Machine-learning estimates, not calculations

* Sc(0001) on TaC(110) (rock salt structure): surrogate r2SCAN+rVV10 (remark: this method has passed no lab check, and failed one on pairs that react) separation work 5 J/m2
* film of LuPd(110) on FeNi3(100): surrogate r2SCAN+rVV10 ideal work of separation (W_sep) 3.8 J/m2
* film of LiTl(100) on SiO2(001) (P4_12_12): surrogate r2SCAN+rVV10 (remark: this method failed a lab check: work of separation) ideal work of separation (W_sep) 2.3 J/m2
* Fd-3m HfMo2(111) on P63/mmc Zn(10-10): surrogate r2SCAN+rVV10 ideal work of separation (W_sep) 3.7 J/m2
* P4/mbm V3B2(100) on I41/amd Sn(110): surrogate r2SCAN+rVV10 ideal work of separation (W_sep) 2.9 J/m2
* film of CuCl(110) on TiO2(101) (I4_1/amd): surrogate r2SCAN+rVV10 ideal work of separation (W_sep) 0.7 J/m2
* film of CdP2(100) on MgS(100): surrogate r2SCAN+rVV10 ideal work of separation (W_sep) 0.5 J/m2
* Fd-3m SrPd2(111) on Pbcn FeAl3Si2(110): surrogate r2SCAN+rVV10 ideal work of separation (W_sep) 2.2 J/m2
* Al(111) deposited on WB(112): surrogate r2SCAN+rVV10 (remark: this method has passed no lab check, and failed one on pairs that react) separation work 2.9 J/m2
* I4/mcm Zr2Ni(101) on Pm-3m MgAg(100): surrogate r2SCAN+rVV10 ideal work of separation (W_sep) 2.7 J/m2
* film of Pd(111) on Gd2BiO2(001): surrogate r2SCAN+rVV10 ideal work of separation (W_sep) 3.7 J/m2
* film of WSi2(001) on Nb3B4(101): surrogate r2SCAN+rVV10 ideal work of separation (W_sep) 4.1 J/m2
* P21/c NdS2(100) on P63mc ZnO(10-10): surrogate r2SCAN+rVV10 ideal work of separation (W_sep) 1 J/m2
* R-3c Ga2O3(0001) on R-3m KBiS2(10-14): surrogate r2SCAN+rVV10 ideal work of separation (W_sep) 1.1 J/m2
* P63/mmc Pt2Si3(10-10) on R-3m NaErS2(10-14): surrogate r2SCAN+rVV10 (remark: this method failed a lab check: work of separation) ideal work of separation (W_sep) 0.9 J/m2
* film of YB6(110) on Ca2SiO4(100): surrogate r2SCAN+rVV10 (remark: this method failed a lab check: work of separation) ideal work of separation (W_sep) 1.7 J/m2
* film of monoclinic Al2O3(100) on CaGa4O7(100): surrogate r2SCAN+rVV10 ideal work of separation (W_sep) 1.6 J/m2
* film of MgPdF6(01-12) on LaYO3(001): surrogate r2SCAN+rVV10 ideal work of separation (W_sep) 1.5 J/m2
* film of SrNbO3(010) on WN(10-12): surrogate r2SCAN+rVV10 ideal work of separation (W_sep) 3.6 J/m2
* Fm-3m Cu(110) on Fm-3m Cs2PtCl6(111): surrogate r2SCAN+rVV10 (remark: this method failed a lab check: work of separation) ideal work of separation (W_sep) 0.8 J/m2
* film of KTbS2(10-14) on Ba3TiS5(001): surrogate r2SCAN+rVV10 ideal work of separation (W_sep) 0.7 J/m2
* film of FePd(101) on Ti2AlN(0001): surrogate r2SCAN+rVV10 ideal work of separation (W_sep) 4.8 J/m2
* P-3m1 Ta2C(0001) on Pnma BaCO3(001): surrogate r2SCAN+rVV10 (remark: this method failed a lab check: work of separation) ideal work of separation (W_sep) 0.5 J/m2
* film of Ag(110) on ScAlO3(001): surrogate r2SCAN+rVV10 (remark: this method failed a lab check: work of separation) ideal work of separation (W_sep) 1 J/m2
* film of MoSi2(001) on MoSe2(0001): surrogate r2SCAN+rVV10 (remark: this method failed a lab check: work of separation) ideal work of separation (W_sep) 0.6 J/m2
* I4/mmm Pt2Si(101) on R-3m BaNiF6(11-20): surrogate r2SCAN+rVV10 (remark: this method failed a lab check: work of separation) ideal work of separation (W_sep) 1 J/m2
* film of Hf2N2S(0001) on cubic GeTe(100): surrogate r2SCAN+rVV10 ideal work of separation (W_sep) 0.5 J/m2
* film of TiSi2(001) (Cmcm) on Pb(100): surrogate r2SCAN+rVV10 ideal work of separation (W_sep) 1.2 J/m2
* film of rhombohedral CuAlO2(01-12) on Sr3P4(010): surrogate r2SCAN+rVV10 ideal work of separation (W_sep) 0.8 J/m2
* film of LaMg2(111) on W2C(101): surrogate r2SCAN+rVV10 ideal work of separation (W_sep) 3.3 J/m2
* Pm-3m TiRu(100) on Pm-3m YPd3(100): surrogate r2SCAN+rVV10 ideal work of separation (W_sep) 4.6 J/m2
* film of Al(111) on ZrSe2(0001): surrogate r2SCAN+rVV10 (remark: this method failed a lab check: work of separation) ideal work of separation (W_sep) 0.5 J/m2